According to ML-DFT-HSE06, a neutral O-site vacancy in Ag2HfO3 (Cmc2_1) (O-rich) has a formation energy of 3.00 eV. At the ML-DFT-r2SCAN level, In on a GaP (001) substrate shows a γ_int of 0.46 J m-2. At the ML-DFT-r2SCAN level, VGe (101) (Pnma) shows a work function of 4.56 eV. According to ML-r2SCAN+rVV10, Y4Al2SbAu (R3m) has a free-carrier plasma frequency of 2.30 eV.